Properties predicted by machine learning for possibly hypothetical materials (not first-principles results)

FeNi in contact with ZrO2, interfacial oxygen 7 nm⁻² by ML-DFT-r2SCAN (remark: a learned potential made the glass; this method failed a lab check) -> Φ_m,eff 5.12 eV
Au3In on InGaP2(001) by ML-r2SCAN with HSE06 band edges (remark: this method failed a lab check) -> electron injection barrier 1.05 eV
amorphous Zr82Ta18 oxide by ML-DFT-r2SCAN (remark: a learned potential made the glass) -> DC dielectric constant 23.5
amorphous Y45Sc23Ti16Si16 oxide by ML-DFT-r2SCAN (remark: a learned potential made the glass) -> predicted E_gap (incl. tail states) 3.57 eV
hexagonal LiRu9Pd2 (space group P-6m2, hexagonal) by ML-DFT-r2SCAN -> predicted electronic band gap 0.00 eV
crystalline NiHf on amorphous HfSiO4 by ML-DFT-r2SCAN (remark: a learned potential made the glass) -> work of separation with slabs frozen at the interface geometry 2.88 J/m2
rhombohedral Li2TaVO6 (space group R3, rhombohedral), Li_i migration, ion charge: 1, path: the easiest by ML-HSE06 on a learned potential's paths -> barrier height for migration 0.54 eV
R-3m Bi4Se3(0001) on Cmcm BaPdS2(110) by ML-r2SCAN+rVV10 with HSE06 band edges (remark: this method failed a lab check) -> electron injection barrier 0.50 eV
a-Si-Mg-B-O-N (cation ratio Si:Mg:B = 61:21:18, N/(N+O) = 0.26) by ML-DFT-r2SCAN (remark: a learned potential made the glass) -> DC dielectric constant 6.13
Mg2Sc4Ga12Ni3Ir3 (space group P2) by ML-DFT-r2SCAN -> bulk elastic modulus 120 GPa
HfB12(110) [Fm-3m]/ZnV2O6(201) [C2/m] by ML-r2SCAN+rVV10 with HSE06 band edges (remark: this method failed a lab check) -> electron injection barrier 0.50 eV
Fe(110) on KMgF3(110) (cubic perovskite structure) by ML-r2SCAN+rVV10 with HSE06 band edges -> electron injection barrier 3.24 eV
K3Tl3PtO8 (space group R-3m) by ML-DFT-r2SCAN -> hole mass 2.33 m0
orthorhombic BaCaMgPAs (space group Cmc21, orthorhombic), at T = 300 K by ML-r2SCAN+rVV10 -> lattice thermal conductivity without isotope scattering 2.88 W m-1 K-1
hexagonal Ag3CrS5 (space group P63/mcm, hexagonal), (10-12) surface by ML-DFT-r2SCAN -> surface energy per unit area 0.33 J/m2
LaAgO2 (space group I41md) by ML-DFT-r2SCAN -> hole mass 1.52 m0